Output of a DFT surrogate for possibly hypothetical materials (not simulated directly).

Calculations on W$_3$HfS$_8$ (#187) with ML-r²SCAN yield an electronic contribution to the dielectric constant from r2SCAN of 10.2.
With ML-r2SCAN and HSE06, we obtain for K$_8$Mg$_4$Ti$_2$WO$_{12}$ (#2) an ε$_{inf}$ of 3.23.
Calculations on Tb$_4$Ga$_2$O$_9$ (#14) with ML-HSE yield an ε$_{inf}$ of 3.49.
Calculations on KGaSi$_2$As$_4$ (#82) with ML-r2SCANh yield an ε$_{inf}$ of 9.5.
With ML-r2SCANh, we obtain for Rb2CuCl4·2H2O (P42/mnm) an ε$_{inf}$ of 2.59.
With ML-HSE, we obtain for MoO$_3$ (#14) an ε$_{inf}$ of 5.04.
With ML-r²SCAN, we obtain for ordered Cs$_7$Mg$_4$SbTe$_{4.5}$S$_{1.5}$ (#12) an ε$_{inf}$ of 4.34.
Calculations on Ba$_2$OTe (#129) with ML-r²SCAN yield an electronic contribution to the dielectric constant from r2SCAN of 4.84.
With ML-r²SCAN, we obtain for Gd2NbO5 (Fm-3c) an electronic contribution to the dielectric constant from r2SCAN of 5.39.
With ML-HSE, we obtain for ordered Al$_{0.6}$Ga$_{0.4}$ZnNO (#33) an ε$_{inf}$ of 4.04.
Calculations on YTaO4 (Pbcn) with ML-r2SCANh yield an ε$_{inf}$ of 4.14.
With ML-r²SCAN, we obtain for Lu$_2$TiO$_5$ (#63) an ε$_{inf}$ of 4.18.
With ML-r²SCAN, we obtain for CsNbB$_2$O$_6$ (#31) an ε$_{inf}$ of 3.22.
With ML-r²SCAN, we obtain for YCrNbO7 (P-1) an ε$_{inf}$ of 3.96.
With ML-r²SCAN, we obtain for CsLaCdTe3 (Cmcm) an electronic contribution to the dielectric constant from r2SCAN of 5.82.
With ML-r2SCANh, we obtain for Gd$_2$ZrO$_5$ (#40) an ε$_{inf}$ of 3.82.
With ML-r²SCAN, we obtain for V$_2$Sb$_2$O$_7$ (#14) an electronic contribution to the dielectric constant from r2SCAN of 4.94.
With ML-r2SCAN+U+rVV10 and HSE06, we obtain for FH4NiPO4·H2O (Pmn21, no. 31) an ε$_{inf}$ of 2.40.
With ML-HSE06, on the structure from r2SCAN+U, we obtain for MnAlNbO5 (P-1) an ε$_{inf}$ of 3.99.
With ML-r²SCAN, we obtain for Ba$_3$Th$_2$Al$_2$P$_6$ (#36) an ε$_{inf}$ of 11.6.
Calculations on AgAlSO (#9) with ML-HSE yield an ε$_{inf}$ of 4.32.
Calculations on CuAlO$_2$ (#194) with ML-r²SCAN yield an ε$_{inf}$ of 5.15.
With ML-r2SCAN+U and HSE06, we obtain for Hg(SiF$_4$)F (#15) an ε$_{inf}$ of 2.31.
With ML-HSE, we obtain for AgFeS2 (I-42d) an ε$_{inf}$ of 7.96.